Estimates, from a fitted model

For each compound: ML-estimated band gap [eV]; ML-estimated incompressibility [GPa]; ML-estimated melting point [K]; ML-estimated high-frequency dielectric constant
AlAs<sub>0.55</sub>Sb<sub>0.45</sub> 1.68 67 1508 9.2
Ba<sub>2</sub>Y<sub>0.96</sub>Ce<sub>0.04</sub>GaTe<sub>5</sub> 1.08 32.4 1392 7.3
Ba7Ta4CoRe4O26 1.23 148 2025 5.1
In2Se2.3Te0.7 1.48 24.2 1077 6.5
MgSrTe<sub>2</sub>O<sub>6</sub> 3.91 47.9 1251 3.56
CoAl<sub>2</sub>Cl<sub>8</sub> 4.04 13.3 522 2.73
ZnNaS<sub>3</sub> 2.71 31.7 754 4.53
ZnS<sub>0.98</sub>Se<sub>0.02</sub> 3.58 76 1876 5.1